# Output of a DFT surrogate for known or invented materials (not first-principles results)

Task: estimate the ML-r2SCAN+rVV10 result for Au(001) on Ga-ended Ti2GaC(0001) (211 MAX structure) (remark: this method failed a lab check).
Answer: W_adh (upper limit 2 × metal surface energy) 2.78 J/m²

Q: What does ML-r2SCAN+rVV10 give for the Bi (0001)/LiTaO3 (11−20) interface (remark: this method failed a lab check)?
A: The W_adh (upper limit 2 × metal surface energy) is 0.346 J/m².

Task: estimate the ML-r2SCAN+rVV10 result for the V (110)/CaTiO3 (001) interface (remark: this method failed a lab check).
Answer: W_adh (upper limit 2 × metal surface energy) 2.71 J/m²

Task: estimate the ML-r2SCAN+rVV10 result for the Sb (0001)/TiSi-ended Ti5Si3 (10−11) interface (remark: this method failed a lab check).
Answer: W_adh (upper limit 2 × metal surface energy) 0.60 J/m²

Q: What does ML-r2SCAN+rVV10 give for the Sr (111)/B-ended HfB2 (0001) interface (remark: this method failed a lab check)?
A: The W_adh (upper limit 2 × metal surface energy) is 0.87 J/m².

Q: What does ML-r2SCAN+rVV10 give for the V (110)/Ti-ended Ti3SiC2 (0001) interface (remark: this method failed a lab check)?
A: The W_adh (upper limit 2 × metal surface energy) is 4.67 J/m².

Task: estimate the ML-r2SCAN+rVV10 result for the Mo (110)/WO2 (100) interface (remark: this method failed a lab check).
Answer: W_adh (upper limit 2 × metal surface energy) 2.81 J/m²

Task: estimate the ML-r2SCAN+rVV10 result for the In (101)/SnO2 (101) interface (remark: this method failed a lab check).
Answer: W_adh (upper limit 2 × metal surface energy) 1.04 J/m²

Task: estimate the ML-r2SCAN+rVV10 result for the Rh (001)/N-ended ε-TaN-structured TaN (11−21) interface (remark: this method failed a lab check).
Answer: W_adh (upper limit 2 × metal surface energy) 3.85 J/m²

Task: estimate the ML-r2SCAN+rVV10 result for the Ba (110)/MoO2 (−101) interface (remark: this method failed a lab check).
Answer: W_adh (upper limit 2 × metal surface energy) 0.84 J/m²

Task: estimate the ML-r2SCAN+rVV10 result for the Ca (111)/Pd-ended PdCoO2 (0001) interface (remark: this method failed a lab check).
Answer: W_adh (upper limit 2 × metal surface energy) 1.25 J/m²

Q: What does ML-r2SCAN+rVV10 give for the Fe (110)/B-ended YB2 (0001) interface (remark: this method failed a lab check)?
A: The W_adh (upper limit 2 × metal surface energy) is 5.5 J/m².

Task: estimate the ML-r2SCAN+rVV10 result for the Ga (010)/O-ended PtCoO2 (01−11) interface (remark: this method failed a lab check).
Answer: W_adh (upper limit 2 × metal surface energy) 2.12 J/m²

Task: estimate the ML-r2SCAN+rVV10 result for the TiN (001)/LaAlO3 (10−14) interface (remark: this method failed a lab check).
Answer: W_adh (upper limit 2 × metal surface energy) 1.14 J/m²

Q: What does ML-r2SCAN+rVV10 give for the CuPd (110)/Ti-ended Ti5Si3 (10−11) interface (remark: this method failed a lab check)?
A: The W_adh (upper limit 2 × metal surface energy) is 3.80 J/m².

Q: What does ML-r2SCAN+rVV10 give for the Pt3Sn (111)/TaN-ended Ta2N (−12−11) interface (remark: this method failed a lab check)?
A: The W_adh (upper limit 2 × metal surface energy) is 3.46 J/m².

Q: What does ML-r2SCAN+rVV10 give for the Pt (111)/Li3PO4 (010) interface (remark: this method failed a lab check)?
A: The W_adh (upper limit 2 × metal surface energy) is 0.70 J/m².

Task: estimate the ML-r2SCAN+rVV10 result for the Cu3Au (111)/PbF2 (110) interface (remark: this method failed a lab check).
Answer: W_adh (upper limit 2 × metal surface energy) 0.55 J/m²

Task: estimate the ML-r2SCAN+rVV10 result for the Ir (111)/TaN-ended Ta2N (11−21) interface (remark: this method failed a lab check).
Answer: W_adh (upper limit 2 × metal surface energy) 5.2 J/m²

Task: estimate the ML-r2SCAN+rVV10 result for the TiAl (101)/KBr (110) interface (remark: this method failed a lab check).
Answer: W_adh (upper limit 2 × metal surface energy) 0.50 J/m²

Q: What does ML-r2SCAN+rVV10 give for the TiN (001)/MoO2 (100) interface (remark: this method failed a lab check)?
A: The W_adh (upper limit 2 × metal surface energy) is 1.68 J/m².

Q: What does ML-r2SCAN+rVV10 give for the Ca (001)/LaGaO3 (100) interface (remark: this method failed a lab check)?
A: The W_adh (upper limit 2 × metal surface energy) is 1.15 J/m².

Q: What does ML-r2SCAN+rVV10 give for the Al (001)/CoO-ended PtCoO2 (01−11) interface (remark: this method failed a lab check)?
A: The W_adh (upper limit 2 × metal surface energy) is 2.41 J/m².

Task: estimate the ML-r2SCAN+rVV10 result for CoAl(110) on YOF(0001) (rhombohedral oxyfluoride structure) (remark: this method failed a lab check).
Answer: W_adh (upper limit 2 × metal surface energy) 0.441 J/m²